1. PtZr4Ru5 in P4/mmm: ML-DFT-r2SCAN interband ε2 (1 eV) 32.6
2. SrNi2ZnO4 in R-3m: ML-DFT-r2SCAN transverse sound speed 3.18 km/s
3. BaPt5Br7F15 in C2/m: ML-DFT-r2SCAN electron density of states mass 3.4 m_e
4. MgMoF6 in C2/m: ML-r2SCAN+U+rVV10 magnon bandwidth 0.78 meV
5. In12Cu2B2Se14S9 in C2/c: ML-DFT-r2SCAN hole polaron binding 49 meV
6. Pt6CuIn in P4/mmm: ML-DFT-r2SCAN resistivity times mean free path along best axis 7.3 ×10⁻¹⁶ Ω m²
7. ordered Hf0.5Ti0.5ZnCu in P4mm: ML-DFT-r2SCAN lowest plasmon 14.6 eV
8. YZn6Ga6 in Immm: ML-DFT-r2SCAN density 6.99 g/cm³
9. K2TiO3 in Cmc21: ML-DFT-r2SCAN largest longitudinal d 12.8 pC/N
10. HfZr9Sn3Mo3O4 in P1: ML-DFT-r2SCAN widest phonon gap 64 cm-1
11. Bi2GeSe4 in R-3m: ML-r2SCAN+rVV10 minimum lattice thermal conductivity 0.420 W/(m K)
12. Ba14Si19 in R-3c: ML-DFT-r2SCAN elastic constant (C33) 75 GPa